# Output of a DFT surrogate for possibly hypothetical materials (not calculations)

a Pd5 Sc3(113) slab (Cmcm, no. 63) was studied in ML-r²SCAN+rVV10, where its surface energy equals 1.71 J/m².

Within ML-r²SCAN with hybrid band edges, the a-B0.6N0.4O1.9–GaN interface (remark: a learned potential made the glass; this method failed a lab check) is found to have an electron barrier of 2.95 eV.

H2 O3 Ti1 (Pmn21, no. 31) was studied in ML-r²SCAN, where its predicted band gap equals 3.17 eV.

Within ML-r²SCAN, a-Zr0.76B0.11P0.13 (remark: a learned potential made the glass) is found to have a density of 6.19 g/cm³.

Within ML-r²SCAN, the (20-21) surface of La8In3Sn (P63/mmc) is found to have an adsorption energy of COOH by r2SCAN of -2.98 eV.

Within ML-HSE06 + SOC, the ZnTe0.3125Se0.6875/In0.125Al0.625Ga0.25As interface (substrate: GaP0.5Sb0.5(001)) (remark: this method failed a lab check) is found to have an electron barrier from the first layer into the second of 0.17 eV.

Within ML-r²SCAN, the a-SiO2/a-HfO2 interface with W–Mo oxide interlayer (cation ratio 75:25) (remark: a learned potential made the glass; this method failed a lab check; the HfO2 is largely crystalline) is found to have a threshold shift of -0.211 V.

Within ML-r²SCAN+rVV10, In1 Pd1 Sc1 Te3 (Cmcm, no. 63) is found to have a formation energy of -0.76 eV per atom.

Within ML-r²SCAN, a Ge1 O7 Sb2(102) slab (P21212, no. 18) is found to have a surface energy of 1.25 J/m².

CdS(10-10) (P63mc) on CuInS2(110) (I-42d), lattice match 2 was studied in ML-r²SCAN+rVV10 with HSE06 band edges, where its valence offset (film less substrate) equals -0.92 eV.

Within ML-r²SCAN, amorphous Si93Co7 oxynitride with 52% N (remark: a learned potential made the glass) is found to have a static dielectric constant of 6.70.

the KTaO3/CaTiO3 interface (substrate: SrSnO3(001)) was studied in an ML model of a dielectric-dependent hybrid + SOC (remark: this method failed a lab check), where its hole barrier from the first layer into the second equals -0.16 eV.

the Ag host with Na solute at T = 550 K was studied in ML-r²SCAN, where its free energy of segregation to grain boundaries equals -0.26 eV.

Br1 F5 Hf1 (P-1, no. 2) was studied in ML-PBE0, where its static dielectric constant equals 7.0.

a TaPt3/ZnS(001) Schottky contact was studied in ML-r²SCAN with HSE06 band edges (remark: this method failed a lab check), where its electron barrier equals 1.35 eV.

Within ML-r²SCAN, non-crystalline Si0.56B0.36O0.08 (2.517 g/cc) (remark: a learned potential made the glass) is found to have a static dielectric constant of 19.7.